Rough figures, taken from calculations and perturbed at random.

Approximate r2SCAN meta-GGA predicts the impurity energy on the P sublattice in the first atomic plane of In0.5Ga0.5P, referenced to the principal interfacial site for Sb in place of P at the interface of In0.5Al0.5P on In0.5Ga0.5P(001) (1.55×10¹⁴ per cm²) to be 0.08 eV.
With approximate r2SCAN meta-GGA, the interfacial segregation energy relative to bulk Si0.75Ge0.25 for a substitutional Se impurity (Ge or Si site) at the Si0.75Ge0.25-on-Si(110) interface (1.19×10¹⁴/cm²) (remark: the alloy is an ordered stand-in) is 0.1 eV.
Approximate r2SCAN meta-GGA predicts the E(0/−2) - E_VBM for C on Si's site in alpha-quartz SiO2 (P3221) (remark: some electrons of C_Si(-2) may be the host's own; the host may rearrange around C_Si(-2)) to be 6.3 eV.
Within approximate r²SCAN+rVV10 with HSE06 band edges, the CBO (film relative to the substrate) for a BaTiF6(11-20)/YN(100) heterostructure comes to about -0.22 eV.
The approximate HSE06 hybrid DFT functional places the complex binding energy (positive if bound) for neutral pair from neutral constituents for the C-Al pair (C_Si–Al_Si) in beta-N4Si3 at about 0.9 eV.
